Machine-learning estimates, not calculations

monoclinic HfO2, As on Hf's site next to Lu on Hf's site by ML-HSE06 -> binding energy for all-neutral constituents 3.46 eV
bixbyite In2O3, complex of a Be atom occupying an In site and a Sr_In substitution by ML-HSE06 (remark: shallow levels aren't counted) -> E_C − ε(-1/-2) 0.8 eV
rock-salt TiN, P_Ti–V_Ti pair by ML-r2SCAN -> long-range migration barrier 3.44 eV
α-quartz SiO2, Hf replacing a Si atom paired with substitutional P on the O sublattice by ML-predicted HSE06 -> E_B (neutral) 0.28 eV
CdTe (F-43m), mobile interstitial Re carrying total charge +2, zinc-blende by ML-predicted r2SCAN -> hopping barrier for long-range diffusion 0.74 eV
4H-SiC, complex of O on the C sublattice and F on the C sublattice at nearest-neighbour separation by surrogate HSE06 -> binding energy (positive if they attract) (Fermi level at the valence band's top) -1.98 eV
wurtzite AlN, Ga_Al-Ni_i pair by surrogate HSE06 -> binding energy for Ga_Al(0) + Ni_i(+2) → Ga_Al–Ni_i(+2) 0.06 eV
cubic BN, Ca_B-Li_B pair by ML-HSE06 (remark: shallow levels aren't counted) -> transition level above valence band (0/-1) 1.59 eV